Rough figures, taken from calculations and perturbed at random

Mg on Al's site next to N on O's site in α-Al2O3 [R-3c] was studied in approximate HSE06, where its binding energy (positive if they attract) (Mg_Al(-1) + N_O(+2) → Mg_Al–N_O(+1)) equals 1.1 eV. Within approximate HSE06, Hf on Al's site next to Ti on Al's site in wurtzite AlN [P63mc] is found to have a binding energy (positive if they attract) (Hf_Al(+1) + Ti_Al(0) → Hf_Al–Ti_Al(+1)) of 0.18 eV.